Compound  Symmetry  Functional  Plasma frequency [eV]
orthorhombic NbGa2SiRh10  Pmmm  ML-r²SCAN  4.05